# Predictions of a model fitted to DFT for known or invented materials (not simulated directly)

crystal; space group; system; method; remark; result
MgIrPtGa; F-43m; -; ML-r2SCAN; -; predicted band gap 0.0 eV
junction between LaGa0.25Y0.75O3 and LaScO3 grown on PbHf0.25Sn0.75O3(001); -; -; an ML model of a dielectric-dependent hybrid with spin–orbit coupling; this method failed a lab check; electron barrier from the first layer into the second -0.3 eV
1L-GeSe/TiC(100) interface; -; -; ML-r2SCAN+rVV10 with HSE06 band edges; this method failed a lab check; electron barrier 1.2 eV
Co6SrS8; R-3; (2-1-13) facet; ML-r2SCAN; -; work function 5.0 eV
Hg12Na; Im-3; -; ML-r2SCAN; -; shear modulus 4.7 GPa
F-43m GaP(100) on Pnma Sr3GeO(100); -; -; ML-r2SCAN+rVV10; this method failed a lab check; work of separation 1.6 J/m²
InCd3Ag4; Pmma; (221) facet; ML-r2SCAN; -; work function 4.3 eV
CaPbSiO5; C2/c; -; ML-r2SCAN; -; formation energy -2.4 eV per atom
CaIn14OsO24; P-1; -; ML-r2SCAN; -; bulk modulus 164 GPa
Mg4MnH14Pd; P4_2nm; -; ML-r2SCAN; -; formation energy -0.2 eV per atom
RhK2O3; Cc; (010) facet; ML-r2SCAN; -; ionization energy 3.0 eV
Pnnm FeSe2(101) on Fm-3m Li2O(111), fit 2; -; -; ML-r2SCAN+rVV10; this method failed a lab check; work of separation 0.4 J/m²
MoB2(10-14) (R-3m) covered by InP(110) (F-43m); -; -; ML-r2SCAN+rVV10; this method failed a lab check; work of separation 1.7 J/m²
Ta3K2Se6; P-62m; -; ML-r2SCAN; -; bulk modulus 53 GPa
amorphous Y76Si24 oxide; -; -; ML-r2SCAN+rVV10; a learned potential made the glass; formation energy -3.7 eV/atom
TaLaMg2O6; Pm; temperature: 300 K; ML-r2SCAN; -; isotopically pure lattice thermal conductivity 4 W/(m K)
P2Si2O9/4H-SiC heterojunction; -; -; ML-r2SCAN with hybrid band edges; "a learned potential made the glass; this method failed a lab check"; electron barrier 4.2 eV
K3P(10-10) (P6_3/mmc) covered by Pd(111) (Fm-3m); -; -; ML-r2SCAN+rVV10; this method failed a lab check; work of separation 1.4 J/m²
Pbcn W2C(010) on I4/mcm BaTe2(112), fit 2; -; -; ML-r2SCAN+rVV10 with HSE06 band edges; this method failed a lab check; electron barrier 0.7 eV
1L-Bi2Te3/Ir(111) interface; -; -; ML-r2SCAN+rVV10; -; unrelaxed work of separation 1.6 J/m²
C14H12CuBr4O4; C2/c; -; ML-r2SCAN+rVV10; -; electron effective mass 23 electron masses
iron(II) dihydrogen pyrophosphate; C2/c; Mo_H defect; ML-r2SCAN with HSE06 band edges; further charges may be stable; transition level above valence band (+1/0) 2.5 eV
MgAl2SiP4; Pc; -; ML-r2SCAN; -; bulk modulus 83 GPa
LuMoSe4; C2/c; (010) surface; ML-r2SCAN; -; adsorption energy of S by r2SCAN 0.5 eV